Ba3 Cr2 Mg3 Mn4 O18 (P321, No. 150) | ML-HSE06 hybrid DFT | estimated minimum direct band gap 2.8 eV
Cu1 Na2 Sb1 Se3 (P2_1/c, No. 14) | ML-HSE06 hybrid DFT | estimated minimum direct band gap 1.8 eV
ordered LiIn0.125Ga0.875SiSe4 (Pnma, No. 62) | ML-HSE06 hybrid DFT | estimated minimum direct band gap 2.9 eV
V3(BO3)2 (Pnnm) | ML-r²SCAN+U | estimated minimum direct band gap 2.8 eV
Cu2 Hg2 Sr1 Te4 (Cm, No. 8) | ML-HSE06 hybrid DFT | estimated minimum direct band gap 0.8 eV
Bi3O2TeSCl (I4mm) | ML-r2SCAN meta-GGA | estimated minimum direct band gap 0.9 eV
F8 Ga1 La2 Rb1 (P2/m, No. 10) | ML-r²SCAN+rVV10 | estimated minimum direct band gap 4.2 eV
Cr1 K1 O4 Sn1 (Pm, No. 6) | ML-r²SCAN+rVV10 | estimated minimum direct band gap 2.8 eV
Br1 Cl4 Na1 Sn1 Zn1 (Cm, No. 8) | ML-HSE06 hybrid DFT | estimated minimum direct band gap 4.1 eV
Cs1 Hf1 O3 Rb1 (C2/c, No. 15) | ML-r2SCAN meta-GGA | estimated minimum direct band gap 4.0 eV
As1 O3 P1 (P2_1/c, No. 14) | ML-r²SCAN+D4 | estimated minimum direct band gap 4.9 eV
BaNiSc2S4 (Cmcm) | ML-r2SCAN meta-GGA | estimated minimum direct band gap 0.3 eV
F6 In3 S5 Sb1 Sr2 (C2, No. 5) | ML-HSE06 hybrid DFT | estimated minimum direct band gap 3.0 eV
C10H15AuClOP (P-1) | ML-HSE06 hybrid DFT | estimated minimum direct band gap 4.7 eV
Ag2 S2 Se1 Si1 (C222_1, No. 20) | ML-r²SCAN+rVV10 | estimated minimum direct band gap 1.7 eV
Ba14 Br7 F10 O8 Ta1 (P-1, No. 2) | ML-r²SCAN+rVV10 | estimated minimum direct band gap 4.1 eV